Estimates, from a fitted model

# ML-estimated work function [eV]; ML-estimated heat conductivity [W/(m K)]; ML-estimated formation enthalpy [eV/at.]; ML-estimated hardness [GPa]
Rh3Pt5 is 5.59 87 0.00 0.88
Br4 Mg1 Na2 (Cmmm, no. 65) is 4.39 0.99 -1.9 0.417
Ca2 Mn1 S3 is 3.74 3.11 -2.0 2.74
Ba1 Ga1 is 2.31 4.11 -0.44 1.57
Ca1.17Sn0.83N2 is 3.76 8.7 -0.78 9.7
Ta0.2Fe0.8 (Im-3m, no. 229) is 4.29 18.3 -0.10 8.0
CeSi6 is 4.22 9.9 -0.26 7.1
Mg1 O2 Pd1 is 5.04 25.0 -1.8 8.9